# Surrogate-model predictions for real and hypothetical materials

Task: estimate the ML-r²SCAN result for Pt4Ge [P4/mbm, no. 127] (remark: without LO-TO splitting).
Answer: highest phonon wavenumber at q = 0 (without LO–TO splitting) 245 cm^-1

Task: estimate the ML-r²SCAN result for CaZnTi2O6 [P-1, no. 2] (remark: without LO-TO splitting).
Answer: highest phonon wavenumber at q = 0 (without LO–TO splitting) 786 cm^-1

Q: What does ML-r²SCAN+rVV10 give for Ba4BiPO [I4mm, no. 107] (remark: without LO-TO splitting)?
A: The highest phonon wavenumber at q = 0 (without LO–TO splitting) is 282 cm^-1.

Task: estimate the ML-r²SCAN result for YFeN2 [P4/nmm, no. 129] (remark: without LO-TO splitting).
Answer: highest phonon wavenumber at q = 0 (without LO–TO splitting) 712 cm^-1

Q: What does ML-r²SCAN+rVV10 give for Bi6UO12 [R-3, no. 148] (remark: without LO-TO splitting)?
A: The highest phonon wavenumber at q = 0 (without LO–TO splitting) is 735 cm^-1.

Q: What does ML-r²SCAN+U give for La2CdNiO6 [P21/c] (remark: without LO-TO splitting)?
A: The highest phonon wavenumber at q = 0 (without LO–TO splitting) is 628 cm^-1.

Q: What does ML-r²SCAN0 give for Ge2MoO7 [P1, no. 1] (remark: without LO-TO splitting)?
A: The highest phonon wavenumber at q = 0 (without LO–TO splitting) is 1063 cm^-1.

Q: What does ML-r²SCAN give for LaPtSn3 [I4mm, no. 107] (remark: without LO-TO splitting)?
A: The highest phonon wavenumber at q = 0 (without LO–TO splitting) is 191 cm^-1.